These calculated values have been blurred a little, so none is exact

La2O3 (space group P-3m1), P migration by the interstitial mechanism, hexagonal, charge -1 by approximate r²SCAN => ΔEm for migration in the (0 0 1) plane 0.82 eV
SiGe (space group F-43m), Sn migration by the interstitial mechanism, ordered zinc-blende, charge 0 by approximate r²SCAN => energy barrier for three-dimensional migration 0.77 eV
Si (space group Fd-3m), Na migration by the interstitial mechanism, diamond-cubic, charge +1 by approximate HSE => energy barrier for three-dimensional migration 0.83 eV
θ-alumina (space group C2/m, no. 12), diffusion of aluminum-site magnesium via aluminum vacancies, 4- charge state by approximate r²SCAN => migration barrier height along [0 1 0] 2.47 eV
AlN (aluminum nitride), diffusion of aluminum-site boron via aluminum vacancies, 3- charge state by approximate r²SCAN => ΔEm for migration in the (0 0 1) plane 2 eV
cuprite cuprous oxide (space group Pn-3m, no. 224), migration of the phosphorus interstitial, 1+ charge state by approximate r²SCAN (remark: At the highest saddle the closed shell isn't the lowest electronic state) => energy barrier for three-dimensional migration 1.6 eV
ZnTe (zinc telluride), migration of the tantalum interstitial, 2+ charge state, unpaired electrons: 3 by approximate HSE (remark: The search reached its limit of time before it had tried every likely hop, so a lower path is likelier than usual; If the spin changes on the way, to 1 unpaired electrons, the barrier in r2SCAN could be as low as 1.74 eV) => energy barrier for three-dimensional migration 2.19 eV
ZnO (zinc oxide), migration of the helium interstitial, neutral charge state by approximate r²SCAN => migration barrier height along [0 0 1] 0.39 eV